The (10-11) facet of Ca4 Ni1 O6 [R-3c] was studied in ML-r²SCAN+rVV10, where its surface energy equals 1.73 J/m2.